Estimated by a model fitted to DFT

4H-SiC [No. 186], Ag on the C site complexed with a Si vacancy (Ag_C–V_Si) by ML-predicted HSE06 => binding energy (positive if they attract) (between neutral defects) 5.28 eV
MgO, diffusion of interstitial Br, q = +3 by ML-r2SCAN => migration barrier 2.43 eV
CuAu-I ordered In0.5Ga0.5As [No. 115], Ca on the In site complexed with F in an interstitial position (Ca_In–F_i), atomically ordered alloy by surrogate HSE06 (remark: shallow levels aren't counted) => transition level above valence band (0/-2) 0.43 eV
zinc-blende GaAs [F-43m], Ge on Ga's site next to I on As's site by ML-estimated HSE06 => binding energy (positive if they attract) (Ge_Ga(+1) + I_As(0) → Ge_Ga–I_As(+1)) 0.24 eV
alpha-Al2O3, Li on the Al site complexed with Te on the O site (Li_Al–Te_O) by ML-estimated HSE06 => binding energy (positive if they attract) (Li_Al(+1) + Te_O(+4) → Li_Al–Te_O(+5)) 5.07 eV
tetragonal rutile SnO2, Ga on the Sn site complexed with Li in an interstitial position (Ga_Sn–Li_i) by ML-HSE06 (remark: shallow levels aren't counted) => transition level above valence band (+1/0) 0.3 eV
C [Fd-3m], Hf migration by the vacancy mechanism, diamond-cubic, on C's site, paired with a vacancy of C, charge -2 by ML-predicted r2SCAN => migration barrier 8.35 eV
wurtzite AlN [P63mc], Cl on N's site next to S on N's site by ML-estimated HSE06 => binding energy (positive if they attract) (between neutral defects) 0.24 eV
BN [F-43m], S on N's site next to W on B's site by ML-predicted HSE06 => binding energy (positive if they attract) (between neutral defects) 2.45 eV
hexagonal La2O3 [P-3m1], Ga on La's site next to interstitial Fe by estimated HSE06 => binding energy (positive if they attract) (Ga_La(-2) + Fe_i(-1) → Ga_La–Fe_i(-3)) 0.67 eV
rhombohedral LiTaO3, V_O-mediated Te_O diffusion, q = 0 by surrogate HSE06 => migration barrier 3.78 eV
monoclinic ZrO2 [P21/c], Ba on Zr's site next to interstitial Ni by ML-estimated HSE06 => binding energy (positive if they attract) (Ba_Zr(-2) + Ni_i(0) → Ba_Zr–Ni_i(-2)) 0.48 eV